ML-r2SCAN+rVV10 with HSE06 band edges gives Cc BiScO3(010) contacted by Pm-3m TiRe(111) (remark: this method failed a lab check) an Ec − EF at the interface of 0.8 eV.

ML-r2SCAN+rVV10 with HSE06 band edges predicts that P-3m1 BaMg2P2(0001) contacted by C2/m NbTe2(20-1) (remark: this method failed a lab check) has an Ec − EF at the interface of 1.4 eV.

ML-r2SCAN+rVV10 with HSE06 band edges predicts that Fm-3m NbN(100) on Fm-3m MgO(100) (remark: this method failed a lab check) has an Ec − EF at the interface of 2.5 eV.

ML-r2SCAN+rVV10 with HSE06 band edges predicts that Cmc2_1 Si2N2O(110) contacted by P6/mmm TaB2(0001) (remark: this method failed a lab check) has an Ec − EF at the interface of 3.4 eV.

ML-r2SCAN+rVV10 with HSE06 band edges gives P-4m2 InGaP2(112) [zincblende (110)] contacted by I4/mmm ZrH2(101) (remark: this method failed a lab check) an Ec − EF at the interface of 0.8 eV.

ML-r2SCAN+rVV10 with HSE06 band edges gives Fm-3m Ag(111) on P-3m1 CaMg2Sb2(0001) (remark: this method failed a lab check) an Ec − EF at the interface of 0.7 eV.

ML-r2SCAN+rVV10 with HSE06 band edges gives Pbcn AlTaO4(010) contacted by Fm-3m Co(100) (remark: this method failed a lab check) an Ec − EF at the interface of 1.1 eV.

ML-r2SCAN+rVV10 with HSE06 band edges gives Pm-3m YZn(110) on I4/mcm KN3(112) (remark: this method failed a lab check) an Ec − EF at the interface of 1.3 eV.

ML-r2SCAN+rVV10 with HSE06 band edges predicts that Pnma YScO3(001) contacted by Cmcm Pd3Te2(010) (remark: this method failed a lab check) has an Ec − EF at the interface of 3.8 eV.

ML-r2SCAN+rVV10 with HSE06 band edges predicts that Fm-3m K2Te(111) contacted by Fd-3m LaNi2(111) (remark: this method failed a lab check) has an Ec − EF at the interface of 0.0 eV.

ML-r2SCAN+rVV10 with HSE06 band edges gives Pm-3m ScAl3(110) on Fd-3m C(110) (remark: this method failed a lab check) an Ec − EF at the interface of 4.2 eV.

ML-r2SCAN+rVV10 with HSE06 band edges gives Pmc2_1 AlGaN2(100) [wurtzite (11-20)] contacted by P6_3/mmc Os(0001) (remark: this method failed a lab check) an Ec − EF at the interface of 2.0 eV.

ML-r2SCAN+rVV10 with HSE06 band edges predicts that P-3m1 Ta2C(10-10) on P42/mnm ZnF2(100), fit 2 (remark: this method failed a lab check) has an Ec − EF at the interface of 1.0 eV.

ML-r2SCAN+rVV10 with HSE06 band edges predicts that P4/nmm SnO(001) contacted by P-3m1 Ag2F(01-11) (remark: this method failed a lab check) has an Ec − EF at the interface of -0.3 eV.

ML-r2SCAN+rVV10 with HSE06 band edges gives Imm2 Cu2SnTe3(010) on P-3m1 MgI2(0001), fit 2 (remark: this method failed a lab check) an Ec − EF at the interface of 2.0 eV.

ML-r2SCAN+rVV10 with HSE06 band edges gives F-43m AgH(110) contacted by P4/mmm Sr2Nb5O9(001) (remark: this method failed a lab check) an Ec − EF at the interface of 0.3 eV.

ML-r2SCAN+rVV10 with HSE06 band edges predicts that Fm-3m ZrO2(111) contacted by P2_13 CoSi(100) (remark: this method failed a lab check) has an Ec − EF at the interface of 1.3 eV.

ML-r2SCAN+rVV10 with HSE06 band edges gives Im-3m W(110) on Fm-3m LiH(100), fit 2 (remark: this method failed a lab check) an Ec − EF at the interface of 0.7 eV.

ML-r2SCAN+rVV10 with HSE06 band edges gives I4/mcm Ni2B(110) on C2/m SrBi2O4(100) (remark: this method failed a lab check) an Ec − EF at the interface of 1.0 eV.

ML-r2SCAN+rVV10 with HSE06 band edges predicts that Fm-3m CaS(100) contacted by Fm-3m Ag(111) (remark: this method failed a lab check) has an Ec − EF at the interface of 1.0 eV.

ML-r2SCAN+rVV10 with HSE06 band edges gives Ibam Ba2ZnAs2(110) contacted by Im-3m W(111) (remark: this method failed a lab check) an Ec − EF at the interface of 0.2 eV.

ML-r2SCAN+rVV10 with HSE06 band edges gives Fm-3m NaCl(100) contacted by I4/mmm SrGa4(101), coincidence cell 2 (remark: this method failed a lab check) an Ec − EF at the interface of 1.9 eV.

ML-r2SCAN+rVV10 with HSE06 band edges predicts that I4/mcm CuAl2(211) on Fm-3m MgS(100), fit 2 (remark: this method failed a lab check) has an Ec − EF at the interface of 1.3 eV.

ML-r2SCAN+rVV10 with HSE06 band edges predicts that P4/nmm PrSF(001) contacted by P6_3/mmc Nb4AlC3(0001) (remark: this method failed a lab check; 4f levels left out) has an Ec − EF at the interface of -0.3 eV.